It is known that CaHgAs has an ML-estimated lattice part of the thermal conductivity of 1.00 W/(m K).
It is known that Hf2GeP has an ML-estimated lattice part of the thermal conductivity of 11.1 W/(m K).